Compound & Space group & Method & Result \\
\hline
MgZr3Fe4 & P4/mmm & ML-r²SCAN & heat of formation with spin-orbit effects included 0.09 eV atom⁻¹ \\
LaCo2Si2N & P-3 & ML-r²SCAN & P-wave velocity VP 6.58 km s⁻¹ \\